Surrogate-model predictions

{"compound": "h-boron nitride", "space_group": "P63/mmc, hexagonal", "system": "F dopant on a N site next to vanadium at an interstitial site", "method": "ML-predicted HSE06", "remark": "shallow levels aren't counted", "transition level below conduction band (+2/+1) [eV]": 4.29}
{"compound": "monoclinic gallium oxide", "system": "(Mg_Ga + Mo_Ga) complex", "method": "surrogate HSE06", "remark": "shallow levels aren't counted", "transition level below conduction band (+2/+1) [eV]": 2.45}